crystal & symmetry & functional & mean electron mass [m_e] \\
\hline
silver zinc indium oxide AgZn7In16O32 & Cc & ML-r2SCAN & 1.8 \\